GeS2 (Fd-3m) by ML-DFT-r2SCAN -> high-frequency dielectric constant ε_∞ 7.75
Ba6SbP3 (P21/m) by ML-r²SCAN and r²SCAN+rVV10 -> high-frequency dielectric constant ε_∞ 7.68
LaBiSeO3F4 (Pm) by ML-DFT-HSE06 -> high-frequency dielectric constant ε_∞ 3.17
Cs3FeO3 (C2/m) by ML-DFT-HSE06 -> high-frequency dielectric constant ε_∞ 3.35
RbKTa2O6 (R3m) by ML-DFT-r2SCAN -> high-frequency dielectric constant ε_∞ 4.81
WTiGeO5 (Pnma) by ML-HSE06, on the structure from r²SCAN+U -> high-frequency dielectric constant ε_∞ 5.81
Ca2Sm2Si2SeO8 (P6322) by ML-DFT-r2SCAN -> high-frequency dielectric constant ε_∞ 3.78
CrSnAsO6 (P42nm) by ML-DFT-HSE06 -> high-frequency dielectric constant ε_∞ 4.30
CaSnTe2 (C2/m) by ML-DFT-HSE06 -> high-frequency dielectric constant ε_∞ 12.8
Cs2SO3 (P-3m1) by ML-DFT-HSE06 -> high-frequency dielectric constant ε_∞ 2.50
SrCa2MgTe4 (R-3m) by ML-HSE06, on the structure from r²SCAN -> ion-clamped dielectric constant from the HSE06 hybrid functional 5.91
Li11ZrZnAs7 (P1) by ML-r²SCAN and r²SCAN+rVV10 -> high-frequency dielectric constant ε_∞ 9.4
PbScPuO6 (P-31c) by ML-DFT-HSE06 -> high-frequency dielectric constant ε_∞ 5.15
LaScO3 (P21/c) by ML-DFT-r2SCAN -> high-frequency dielectric constant ε_∞ 4.58
RbBi3S5 (C2/c) by ML-DFT-r2SCAN -> high-frequency dielectric constant ε_∞ 8.9
NbHS2 (R3m) by ML-r²SCAN+rVV10 and PBEsol+U -> high-frequency dielectric constant ε_∞ 10.6